Surrogate-model predictions

With ML-predicted HSE06 hybrid DFT, we obtain for the La_{Hf}–Hfᵢ center in monoclinic hafnium dioxide a binding energy (positive if they attract) (La_Hf(-1) + Hf_i(0) → La_Hf–Hf_i(-1)) of 0.5 eV. Calculations on Bi migration by the vacancy mechanism in SiC (F-43m) (3C, on C's site, paired with a vacancy of C, charge 0) with ML-HSE06 hybrid DFT yield a migration barrier of 5.87 eV.